Task: estimate the ML-r2SCAN meta-GGA result for monoclinic MgMnO2 (P2/c, #13).
Answer: density 4.58 g/cm³

Q: What does ML-r2SCAN meta-GGA give for TiMn3Al3InCu6 (C2/m)?
A: The density is 6.79 g/cm³.

Q: What does ML-r2SCAN meta-GGA give for BiIrS2 (P4332)?
A: The density is 9.1 g/cm³.

Q: What does ML-r2SCAN+rVV10 give for monoclinic AsMnSe3 (C2/m, #12)?
A: The density is 5.01 g/cm³.

Task: estimate the ML-r2SCAN meta-GGA result for monoclinic Ca2Cl6Zn (Cm, #8).
Answer: density 2.38 g/cm³

Task: estimate the ML-r2SCAN meta-GGA result for CsLi2F3 (Immm).
Answer: density 4.08 g/cm³

Task: estimate the ML-r2SCAN meta-GGA result for triclinic CaNaP (P1, #1).
Answer: density 2.14 g/cm³

Task: estimate the ML-r2SCAN meta-GGA result for orthorhombic Ce5Cu2Ta4Th5Zn4 (Imm2, #44).
Answer: density 10.3 g/cm³